Throughout this document, values are a machine-learned model's estimates of what the named functional would produce, not calculations or measurements. Some random noise has been added.

In the case of Ni(111)/N-ended Ta2N(11-21) (ε-Fe2N structure) with H at a dose of 1.3e15 cm^-2 between film and substrate (remark: not checked against measurements), the film-substrate work of separation (including relaxation, with the impurity remaining on the surface where it is more stable) from ML-predicted r2SCAN is about 1.33 J/m2.
Result for Ba(110) on B-ended VB2(0001) (aluminium diboride structure) with H at a dose of 1.0e15 cm^-2 between them (remark: this method has passed no lab check, and failed one on pairs that react), ML-predicted r2SCAN+rVV10 level, work of separation (relaxed, with the impurity staying on whichever surface gives the lower energy): 2.0 J/m².
Modelling Nb(110) in contact with polar orthorhombic hafnia-type HfO2(210) across an interface containing 0.60 ML of Cl (remark: this method failed a lab check: a work of adhesion's change between two substrates) with ML-predicted r2SCAN+rVV10, one finds that the work of separation (relaxed, with the impurity staying on whichever surface gives the lower energy) is 0.7 J/m².
Modelling an overlayer of Sb(0001) on wurtzite-type GaN(11-20) with C at an areal density of 8.8 nm^-2 at the buried interface (remark: not checked against measurements) with ML-predicted r2SCAN, one finds that the film-substrate work of separation (including relaxation, with the impurity remaining on the surface where it is more stable) is 0.00 J/m².
At the ML-predicted r2SCAN level, the work of separation (relaxed, with the impurity staying on whichever surface gives the lower energy) for Pb(001) on Ti-ended 211 MAX-type Ti2AlC(0001) with 1.38 ML of C between them (remark: not checked against measurements) is about 0.83 J/m².
The table lists the ML-predicted r2SCAN relaxed adhesion energy (work per area to split the interface, minimized over which surface keeps the impurity) for CoAl(110) on WSi-ended W5Si3(110) (W5Si3 structure) with an amount of H equivalent to 0.12 ML between them (remark: not checked against measurements) as 3.37 J/m².
When Au(111) on rhombohedral trifluoride-type AlF3(01-12) with Cl at a dose of 9.0e14 cm^-2 where the two meet (remark: this method failed a lab check: a work of adhesion's change between two substrates) is treated with ML-predicted r2SCAN+rVV10, the work of separation (relaxed separated slabs minus the joined interface, per unit area, with the impurity on its preferred side) is about 0.2 J/m2.
If you need the relaxed work of separation (impurity left on the energetically preferred surface) for an overlayer of Bi(0001) on zircon-type ZrSiO4(101) with C at a dose of 4.1e14 cm^-2 at the buried interface (remark: not checked against measurements), ML-predicted r2SCAN gives 0.73 J/m².
We report the ML-predicted r2SCAN+rVV10 relaxed separation energy per unit area for a film of TiN(001) on baddeleyite-type ZrO2(-111) with an amount of F equivalent to 0.10 ML at the interface (remark: this method failed a lab check: a work of adhesion's change between two substrates) as about 1.35 J/m².
Modelling the Sn(100)-on-B-ended aluminium diboride-type ZrB2(0001) interface carrying B at a dose of 6.2e14 cm^-2 (remark: this method has passed no lab check, and failed one on pairs that react) with ML-predicted r2SCAN+rVV10, one finds that the interfacial work of separation (both surfaces relaxed, impurity retained by the one that binds it more strongly) is 1.5 J/m2.
